Surrogate-model predictions

- Ta₂Se(001) with a Ni₂B(101) overlayer: ML-predicted r2SCAN+rVV10 work of separation 1.3 J/m²